Approximate values from a learned model for possibly hypothetical materials (not simulated directly).

We ran ML-r2SCAN+rVV10 on LaBr$_3$(11-20) (P6$_3$/m) with a ZnTe(111)B (F-43m) overlayer (remark: this method failed a lab check) and found that its interface separation energy is 0.22 J/m^2.

When a (1 0 2)-oriented tetragonal BaZnBiF surface in P4/nmm is calculated with ML-r2SCAN+rVV10, the workfunction is 3.10 eV.

We ran ML-DFT (r2SCAN) on triclinic Na$_3$InO$_3$ in P-1 (temperature: 300) and found that its r2SCAN-BTE orientationally averaged lattice thermal conductivity at 300 K in the isotopically pure limit is 2.56 W m⁻¹ K⁻¹.

We ran ML-DFT (r2SCAN) on tetragonal CoAs$_{12}$ in I4/mmm and found that its ΔE$_f$ is 0.10 eV atom⁻¹.